# Values estimated by a neural network for possibly hypothetical materials

formula; space group; method; elastic constant (C13) [GPa]
Na3TaGe19AsN18; C2/m; ML-DFT-r2SCAN; 29